Surrogate-model predictions

According to estimated HSE06, B on Hf's site next to P on O's site in HfO2 (Pca21) (remark: shallow levels aren't counted) has a transition level above valence band (-2/-4) of 5.79 eV.
At the ML-HSE06 level, the antimony–lithium complex (Sb_Si–Li_i) in Si (remark: shallow levels aren't counted) shows a transition level above valence band (+2/0) of 0.99 eV.
According to estimated HSE06, the hafnium–chromium complex (Hf_C–Cr_i) in 4H-SiC has a binding energy (positive if they attract) (Fermi level at mid-gap) of 0.84 eV.
At the surrogate HSE06 level, the gallium–chlorine complex (Ga_Al–Cl_i) in alpha-Al2O3 (No. 167) (remark: shallow levels aren't counted) shows a transition level above valence band (+1/0) of 3.22 eV.